Surrogate-model predictions for materials that may not exist (not simulated directly).

scandium niobium selenide ScNb2Se in P4/nmm, neutral V_Se, Se-rich chemical potentials / ML-DFT (r2SCAN) / E_form 4.05 eV
InGaAs (In fraction 0.75)/Si0.6875Ge0.1875Sn0.125 heterojunction (substrate: Ge(110)) / ML-HSE06 + SOC (remark: this method failed a lab check) / VBO (first layer relative to the second layer) 0.10 eV
ordered Cs0.25Rb0.75F in P3m1 / ML-DFT (r2SCAN) / predicted band-gap energy 6.03 eV
SiBLaON glass (20.7 at.% Si, 8.9 at.% B, 7.4 at.% La, 58.1 at.% O and 5 at.% N) / ML-r2SCAN with HSE06's shift (remark: a learned potential made the glass; this method failed a lab check) / predicted band gap energy by the Tauc method 5.98 eV
La-Cu-Zn-In compound La2Cu4Zn3In in P-4m2 / ML-DFT (r2SCAN) / predicted band-gap energy 0.00 eV
Hg0.25Mg0.75S0.75Te0.25/Zn0.25Mg0.75S0.375Se0.625 on Zn0.75Cd0.25Se(001) / ML-HSE06 + SOC (remark: this method failed a lab check) / VBO (first layer relative to the second layer) 0.74 eV
Bi(0001)/α-cristobalite-type SiO2(101) interface / ML-r2SCAN+rVV10 with HSE06 band edges / n-type Schottky barrier 3.53 eV
HgZnS (Hg fraction 0.6875)/GaAs heterojunction (substrate: ZnSe(110)) / ML-HSE06 + SOC (remark: this method failed a lab check) / CBO (second layer relative to the first layer) 0.96 eV